Estimates from a network trained on simulations for real and hypothetical materials (not simulated directly).

With ML-r2SCAN with HSE06 band edges, we obtain for the LaSi/Ga2AsSb(110) metal-semiconductor junction (remark: this method failed a lab check) an electron injection barrier of 0.08 eV. Calculations on the Zr5Te4/GaN(0001) metal-semiconductor junction with ML-r2SCAN with HSE06 band edges (remark: this method failed a lab check) yield an electron injection barrier of 0.40 eV.